Estimated by a model fitted to DFT

CaF2 (Fm-3m), Ag on Ca's site next to Sc on Ca's site
functional: ML-HSE06 hybrid DFT
remark: shallow levels aren't counted
E(0/+1) - E$_{VBM}$: 1.88 eV

zircon-type HfSiO$_{4}$, Mn$_\text{i}$ diffusion, q = +3
functional: surrogate r2SCAN meta-GGA
migration barrier: 0.72 eV

tetragonal ZrO$_{2}$, Fe$_\text{i}$ diffusion, q = +3
functional: surrogate r2SCAN meta-GGA
migration barrier: 2.3 eV

La2O3 (P-3m1), Sn migration by the interstitial mechanism, hexagonal, charge +2
functional: ML-estimated r2SCAN meta-GGA
migration barrier: 1.17 eV

α-quartz SiO$_{2}$, Fe$_\text{i}$–Hf$_\text{Si}$
functional: surrogate HSE06 hybrid DFT
pair binding energy for (Hf$_\text{Si}$–Fe$_\text{i}$)$^{-1}$ formed from Hf$_\text{Si}^{0}$ + Fe$_\text{i}^{-1}$ (energy cost of separating the pair): 0.86 eV

wurtzite GaN, Ni$_\text{Ga}$–Mo$_\text{Ga}$
functional: ML-predicted HSE06 hybrid DFT
remark: shallow levels aren't counted
acceptor ionization energy (-1/0): 2.89 eV

cubic GaAs, Li$_\text{i}$–Cl$_\text{i}$
functional: ML-HSE06 hybrid DFT
pair binding energy for Fermi level at the valence band maximum (energy cost of separating the pair): 0.01 eV

zincblende ZnSe, zinc-vacancy-assisted migration of zinc-site molybdenum, q = -1
functional: ML-predicted r2SCAN meta-GGA
migration barrier: 1.69 eV

beta-Ga2O3 (C2/m), As on O's site next to a vacancy of O
functional: ML-predicted HSE06 hybrid DFT
remark: shallow levels aren't counted
E(+5/+7) - E$_{VBM}$: 0.45 eV

rutile GeO2 (P42/mnm), In on Ge's site next to interstitial Co
functional: ML-estimated HSE06 hybrid DFT
pair binding energy for (In$_\text{Ge}$–Co$_\text{i}$)$^{+1}$ formed from In$_\text{Ge}^{-1}$ + Co$_\text{i}^{+2}$ (energy cost of separating the pair): 0.99 eV

beta-Si$_{3}$N$_{4}$, In$_\text{Si}$–C$_\text{N}$
functional: ML-estimated HSE06 hybrid DFT
pair binding energy for (C$_\text{N}$–In$_\text{Si}$)$^{-2}$ formed from C$_\text{N}^{-1}$ + In$_\text{Si}^{-1}$ (energy cost of separating the pair): -1.06 eV

monoclinic HfO$_{2}$, H$_\text{i}$–Co$_\text{i}$
functional: surrogate HSE06 hybrid DFT
pair binding energy for Fermi level at the host's own trapped hole's level (energy cost of separating the pair): -0.49 eV

3C-SiC, Hf$_\text{i}$ diffusion, q = +2
functional: ML-HSE06 hybrid DFT
migration barrier: 1.99 eV

orthorhombic Si$_{2}$N$_{2}$O, Ag$_\text{i}$ diffusion, q = +2
functional: ML-predicted r2SCAN meta-GGA
migration barrier: 0.69 eV

α-Al2O3 (R-3c), Li on Al's site next to interstitial Mn
functional: ML-predicted HSE06 hybrid DFT
remark: shallow levels aren't counted
E(-2/-1) - E$_{VBM}$: 6.52 eV

Si-I, N$_\text{i}$–Cu$_\text{i}$
functional: surrogate HSE06 hybrid DFT
pair binding energy for Fermi level in the middle of the gap (energy cost of separating the pair): 1.19 eV

YF3 (Pnma), N migration by the vacancy mechanism, orthorhombic, on F's site, paired with a vacancy of F, charge +1
functional: surrogate r2SCAN meta-GGA
migration barrier: 0.78 eV

wurtzite ZnO, zinc-vacancy-assisted migration of zinc-site copper, q = -3
functional: estimated r2SCAN meta-GGA
migration barrier: 1.18 eV

cubic Y2O3 (Ia-3), As on Y's site next to Ba on Y's site
functional: estimated HSE06 hybrid DFT
remark: shallow levels aren't counted
E(-1/+1) - E$_{VBM}$: 2.97 eV

zincblende GaSb (F-43m), P$_\text{Sb}$–Ge$_\text{Ga}$
functional: ML-estimated HSE06 hybrid DFT
pair binding energy for neutral pair from neutral constituents (energy cost of separating the pair): -0.05 eV

cubic BN, Mo$_\text{B}$–K$_\text{B}$
functional: ML-estimated HSE06 hybrid DFT
pair binding energy for (K$_\text{B}$–Mo$_\text{B}$)$^{-1}$ formed from K$_\text{B}^{-2}$ + Mo$_\text{B}^{+1}$ (energy cost of separating the pair): 1.92 eV

zincblende ZnS (F-43m), Te$_\text{S}$–Al$_\text{Zn}$
functional: estimated HSE06 hybrid DFT
pair binding energy for Fermi level at the conduction band minimum (energy cost of separating the pair): 0.07 eV

w-AlN, P$_\text{Al}$–As$_\text{N}$
functional: ML-estimated HSE06 hybrid DFT
pair binding energy for (As$_\text{N}$–P$_\text{Al}$)$^{-2}$ formed from As$_\text{N}^{0}$ + P$_\text{Al}^{-2}$ (energy cost of separating the pair): 1.49 eV

antiferrodistortive SrTiO$_{3}$, N$_\text{O}$–Al$_\text{Ti}$
functional: surrogate HSE06 hybrid DFT
pair binding energy for (Al$_\text{Ti}$–N$_\text{O}$)$^{+4}$ formed from Al$_\text{Ti}^{-1}$ + N$_\text{O}^{+5}$ (energy cost of separating the pair): 1.09 eV